Estimates, from a fitted model

Columns: ML-estimated θ_D [K]; ML-estimated energy of formation [eV atom⁻¹]; ML-estimated highest Raman-active frequency [cm⁻¹]
YbGa3Ni (I4mm): 264 -0.58 250
Ag₅As₅K₄Sr₃: 215 -0.65 200
CuRh₂Se₃.₆₈Te₀.₃₂ (Fd-3m): 195 -0.44 260
B₂CCl₂Y: 356 -1.23 1400
Sb0.15Pt0.85: 190 -0.17 190
Fe₀.₇Co₀.₃Sb₂S₄: 243 -0.37 370
La₀.₉₇B₂As₀.₀₃Ru₂: 345 -0.53 700
GeO₂P₂Sr₂Zn₂: 337 -1.49 520
Zn5Si4Rh8: 395 -0.72 350
DyOsGe3: 280 -0.52 280
CCr₄P₂: 578 -0.43 640
K₂₃N₁₂Sn₉: 222 -0.17 560
NiPTm: 343 -1.26 310
Al₁₆Ir₇Sc₆: 380 -0.91 420
Nb2SB0.64C0.36: 469 -0.93 680
C₂CoLa: 446 -0.34 1100